# Predictions of a model fitted to DFT for possibly hypothetical materials

Calculations on CaGa2O4 (space group P63, #173) with ML-DFT-HSE06 (remark: without LO-TO splitting) yield a highest-frequency Γ mode without LO–TO splitting of 798 cm-1.
With ML-DFT-r2SCAN, we obtain for RbCaP3O9 (space group Pbcm, #57) (remark: without LO-TO splitting) a highest-frequency Γ mode without LO–TO splitting of 1340 cm-1.